Estimates from a network trained on simulations for known or invented materials (not simulated directly):

ML-hybrid DFT (HSE06) predicts that C₆H₄N₃NaO₃Se in P2₁/c, monoclinic has a predicted band gap of 3.31 eV. ML-hybrid DFT (HSE06) predicts that hafnium lead tungsten nitride (Hf₇PbW₂N₁₄) in C2/m, monoclinic has a predicted band gap of 1.84 eV. ML-HSE06+D3 predicts that Au₃LiTeS in P2₁, monoclinic has a predicted band gap of 1.44 eV. ML-hybrid DFT (HSE06) gives sodium rhenium fluoride (Na₂ReF₆) in P4₂/mnm, tetragonal a predicted band gap of 4.01 eV. ML-G0W0 with spin-orbit coupling gives Cu₃SiO₅ in Cmc2₁, orthorhombic a predicted band gap of 2.58 eV. ML-hybrid DFT (HSE06) gives Na15Ga15O28(NH2)F3 in P1 a predicted band gap of 3.76 eV. ML-DD-r²SCANH predicts that copper scandium oxide (CuSc₂O₄) in Pnma, orthorhombic has a predicted band gap of 3.63 eV. ML-hybrid DFT (HSE06) predicts that intermetallic Y₃Pt₄Zn₂ in C2/m, monoclinic has a predicted band gap of 0.00 eV. ML-hybrid DFT (HSE06) gives Gd3MnNb3Zn3Bi4O22 in P-1 a predicted band gap of 3.01 eV. ML-hybrid DFT (HSE06) gives bismuth indium gallium sulfide (BiIn₂GaS₆) in C2/c, monoclinic a predicted band gap of 2.37 eV. ML-hybrid DFT (HSE06) predicts that Mg4Ni3N8 in I4/mmm has a predicted band gap of 0.00 eV. ML-hybrid DFT (HSE06) gives rubidium strontium cerium chloride (RbSrCeCl₆) in P-31c, trigonal a predicted band gap of 4.76 eV. ML-hybrid DFT (HSE06) predicts that Mo₄O₉F₃ in R3, rhombohedral has a predicted band gap of 0.33 eV. ML-hybrid DFT (HSE06) gives ZnBe2O3 in I-4m2 a predicted band gap of 5.12 eV. ML-hybrid DFT (HSE06) predicts that francium cesium calcium fluoride (FrCs₂Ca₃F₉) in Pm-3m, cubic has a predicted band gap of 8.62 eV. ML-hybrid DFT (HSE06) predicts that BaMgAsH in P4/nmm, tetragonal has a predicted band gap of 1.87 eV. ML-hybrid DFT (HSE06) gives actinium magnesium vanadium phosphide (AcMg₂VP₄) in I-42m, tetragonal a predicted band gap of 1.08 eV. ML-hybrid DFT (HSE06) gives rubidium silver chloride (RbAgCl₄) in C2/c, monoclinic a predicted band gap of 2.11 eV. ML-hybrid DFT (HSE06) gives aluminum nitride (AlN₃) in C2/m, monoclinic a predicted band gap of 1.39 eV. ML-hybrid DFT (HSE06) predicts that Ag2TiO3 in Cmcm has a predicted band gap of 2.60 eV. ML-hybrid DFT (HSE06) gives sodium magnesium chloride (Na₂MgCl₄) in I4/mmm, tetragonal a predicted band gap of 6.19 eV. ML-GW (G₀W₀@r²SCAN) gives gadolinium vanadium iron oxide (GdV₃Fe₂O₁₅) in Cc, monoclinic a predicted band gap of 2.90 eV. ML-hybrid DFT (HSE06) predicts that Nb2NiO6 in Pbcn has a predicted band gap of 4.19 eV. ML-hybrid DFT (HSE06) predicts that yttrium aluminum nitride (Y₄AlN₅) in P2₁, monoclinic has a predicted band gap of 1.76 eV.